Estimates, from a fitted model

# ML-estimated atomic volume Ω [Å³]; ML-estimated heat of formation [eV/atom]; ML-estimated Young's modulus [GPa]; ML-estimated polycrystalline bulk modulus [GPa]; ML-estimated melting temperature [K]
Bi8WFeBr9: 31.9 -0.51 24.5 23.2 631
CdNaO₄Sn: 12.97 -1.73 117 108 1416
P₇H₅FO₂Se: 15.77 -0.54 22.3 13.9 451
La₃Ge₃Br₀.₇₅Cl₁.₂₅ (space group C2/m): 26.2 -1.50 75 60 1469
Cs₂KVCl₆: 30.0 -2.06 22.7 18.3 915
C₂O₄N₄Cr₃ (space group C2/c): 11.93 -1.00 112 79 1319
TaMg₃Pd₃: 16.69 -0.52 127 112 1320
Sr₂CaF₆: 15.25 -4.22 91 72 1586
Ba₂MgZn₂PtS₆: 23.3 -1.47 69 58 1429
(NH4)2SnBr6: 17.50 -0.61 16.2 12.1 470
RbSrBiSe₃: 32.1 -1.26 41.8 28.2 1170
K3Na3Ti2S7: 26.1 -1.47 27.2 21.7 998
Hf₁₆H₁₁IO: 14.12 -0.60 140 127 1716
Ca2GdAs0.9P0.1O6: 13.38 -3.04 141 119 1932
SrAgTe: 29.2 -1.10 57 41.5 1406
LiBa₂CI₃N₂: 27.7 -1.30 28.7 26.3 1001